Machine-learning estimates, not calculations

silicon, Co_Si-Sn_Si complex | ML-estimated HSE06 (remark: shallow levels aren't counted) | ε(0/-1) − E_V 0.93 eV
quartz-type GeO2, aluminum substituting for germanium next to a C_O substitution | ML-predicted HSE06 (remark: shallow levels aren't counted) | thermodynamic 0/-1 level above the valence band 3.84 eV
wurtzite ZnO, complex of Cd replacing a Zn atom and an O vacancy | estimated HSE06 | charge-conserving binding energy for Cd_Zn(0) + v_O(+2) → Cd_Zn–v_O(+2) 0.26 eV
SiC, N interstitial, q = +3, 3C | ML-r2SCAN | migration energy 2.82 eV